Properties predicted by machine learning for real and hypothetical materials

compound & functional & remark & electron barrier [eV] \\
\hline
monolayer ZrSe3 on Cr(100) & ML-r²SCAN+rVV10 with HSE06 band edges & this method failed a lab check & 0.14 \\